Approximate values: calculated results with some random noise added.

Property: energy barrier for three-dimensional migration; system: Ta-vacancy-assisted migration of Ta-site Re in tantalum carbide (TaC) (Fm3̄m, no. 225, rock-salt) (remark: The lowest form has the vacancy as far from the guest as the definition allows, so they may repel, and be kept together only by the definition); approximate DFT-r2SCAN value: about 4.77 eV.
Next is Zrᵢ migration in lithium tantalate (LiTaO₃) (R3c, no. 161, rhombohedral, q = +4) (remark: The r2SCAN search in the smaller supercell gave a path whose top lies 0.2 eV above this path's highest saddle in that same cell; In r2SCAN the search met a form with two or more host atoms on other elements' sites, 1.7 eV under the path's top), where approximate DFT-r2SCAN puts the energy barrier for three-dimensional migration at 4.31 eV.
For reference, the approximate DFT-r2SCAN work per unit area to separate the interface without relaxation for crystalline TaN on amorphous ZrO2 with 4.5 O/nm² between them (remark: a learned potential made the glass) is 3.35 J/m2.
Our approximate DFT-r2SCAN estimate of the upper-bound migration barrier for 3D percolation for Alᵢ migration in hafnium silicate (HfSiO₄) (I4₁/amd, no. 141, zircon-type, q = +3) is about 2.37 eV.
System: I4̄2d CuBSe₂(101) with a Pm3̄m BaMoO₃(110) overlayer (remark: this method failed a lab check: work of separation); functional: approximate r2SCAN+rVV10; work of interfacial separation: about 0.80 J/m2.
Approximate r2SCAN+rVV10 with HSE06 band edges valence band offset ΔE_v (positive if lower in the substrate) for a F4̄3m CdS(111)A/P6̄m2 InSe(0001) heterostructure: 0.0 eV.
The predicted conduction band offset ΔE_c (positive if lower in the first layer) for the Si₁₋ₓGeₓ (x = 0.71875)/Si interface (substrate: Si₀.₂₅Ge₀.₇₅(001)), using approximate HSE06 + spin-orbit coupling, is -0.60 eV.
According to approximate DFT-HSE06, the migration energy (E_m) parallel to [0 0 1] for Fe migration by the interstitial mechanism in Al2O3 (R-3c, corundum, charge +2) (remark: At the highest saddle the closed shell isn't the lowest electronic state; If the spin changes on the way, to 4 unpaired electrons, the barrier in r2SCAN could be as low as 3.06 eV; If the spin changes on the way, to 4 unpaired electrons, the barrier in HSE06 could be as low as 2.54 eV; If the spin changes on the way, to 2 unpaired electrons, the barrier in r2SCAN in the smaller cell could be as low as 3.61 eV) equals about 4.18 eV.
The upper-bound migration barrier for 3D percolation that approximate DFT-r2SCAN assigns to Sn-vacancy-assisted migration of Sn-site Nb in tin dioxide (SnO₂) (P4₂/mnm, no. 136, rutile, q = -3) is about 4.5 eV.
Density functional theory with approximate DFT-HSE06 puts the segregation energy from bulk AlN for Be incorporated on Al or Ga sites at the AlN/GaN(0001) heterojunction interface (2.85×10¹⁴ per cm²) at about -0.05 eV.
According to approximate DFT-r2SCAN, the energy barrier for migration within the (0 0 1) plane for Ga-vacancy-assisted migration of Ga-site Ge in gallium nitride (GaN) (P6₃mc, no. 186, wurtzite, q = -2) equals 2.5 eV.
Turning to the complex formed by substitutional Ti on the Al site and substitutional Zn on the Al site in sapphire (aluminum oxide), the approximate DFT-r2SCAN (+1/+2) CTL above the VBM amounts to about -0.20 eV.
We report the approximate DFT-r2SCAN segregation energy from bulk Al₀.₂₅Ga₀.₇₅As for F as an interstitial at the interface of Al0.25Ga0.75As on GaAs(001) (0.78×10¹⁴ per cm²) as -0.06 eV.
